A fitted model's guesses for real and hypothetical materials (not first-principles results):

Formula	Method	Remark	Electron barrier from the first layer into the second [eV]
In0.625Ga0.375As0.3125Sb0.6875/Al0.25Ga0.75Sb on InP(001)	ML-HSE06 + spin-orbit coupling	this method failed a lab check	0.57
junction between Hg0.1875Zn0.8125S0.125Te0.875 and GaSb, pseudomorphic on ZnTe(001)	ML-HSE06 + spin-orbit coupling	this method failed a lab check	-0.07
junction between In0.4375Al0.5625As0.75Sb0.25 and AlP, pseudomorphic on GaAs(001)	ML-HSE06 + spin-orbit coupling	this method failed a lab check	-0.45
GaAs/Hg0.3125Zn0.6875S on GaAs(001)	ML-HSE06 + spin-orbit coupling	this method failed a lab check	-0.41
junction between GaP and ZnSe, pseudomorphic on Ge(110)	ML-HSE06 + spin-orbit coupling	this method failed a lab check	-0.06
junction between AlxGa1−xAs (x = 0.5) and AlSb, pseudomorphic on Ge(001)	ML-HSE06 + spin-orbit coupling	this method failed a lab check	-0.31
junction between Al0.375Ga0.625As0.6875P0.3125 and In0.0625Al0.9375As0.5625P0.4375, pseudomorphic on GaAs(001)	ML-HSE06 + spin-orbit coupling	this method failed a lab check	-0.32
junction between In0.25Al0.125Ga0.625N and InxGa1−xN (x = 0.25), pseudomorphic on Cd0.0625Zn0.9375O(0001)	ML-HSE06 + spin-orbit coupling	this method failed a lab check	-0.17
junction between ZnxCd1−xSe (x = 0.5) and GaAs, pseudomorphic on GaAs(001)	ML-HSE06 + spin-orbit coupling	this method failed a lab check	0.31
GaAs/Si0.625Ge0.375 on GaAs(001)	ML-HSE06 + spin-orbit coupling	this method failed a lab check	-0.33
In0.5625Ga0.4375As/In0.4375Al0.5625As0.75P0.25 on In0.49Ga0.51As(110)	ML-HSE06 + spin-orbit coupling	this method failed a lab check	0.64
Si0.1875Ge0.8125/Si0.75Ge0.125Sn0.125 on Ge(110)	ML-HSE06 + spin-orbit coupling	this method failed a lab check	-0.25
Cd0.75Mg0.25S0.0625Te0.9375/MgS0.375Se0.4375Te0.1875 on InP(001)	ML-HSE06 + spin-orbit coupling	this method failed a lab check	0.41
junction between Si1−xGex (x = 0.25) and In0.625Al0.3125Ga0.0625P, pseudomorphic on Si0.5Ge0.5(001)	ML-HSE06 + spin-orbit coupling	this method failed a lab check	0.48
junction between InAs and Si1−xSnx (x = 0.0625), pseudomorphic on Si(001)	ML-HSE06 + spin-orbit coupling	this method failed a lab check	0.22
junction between InAs1−xPx (x = 0.8125) and InxGa1−xSb (x = 0.125), pseudomorphic on InP(001)	ML-HSE06 + spin-orbit coupling	this method failed a lab check	0.54